Machine-learning estimates for real and hypothetical materials (not calculations)

Task: estimate the ML-r2SCAN meta-GGA result for glassy La17.5Hf9.5Al8.4Sc2.7O61.9 (remark: a learned potential made the glass).
Answer: zero-frequency dielectric constant 20.1

Q: What does ML-HSE06 + spin-orbit coupling give for the gallium antimonide/AlAsSb (75% Sb) interface, strained to In0.9375Ga0.0625P (001) (remark: this method failed a lab check)?
A: The conduction band lineup (AlAs0.25Sb0.75 measured from GaSb) is -0.09 eV.